Neural-network predictions for materials that may not exist (not first-principles results)

Calculations on amorphous Ga38Si22Se30Te10 with ML-r²SCAN+D3 (remark: a learned potential made the glass) yield a form. energy of -0.31 eV per atom.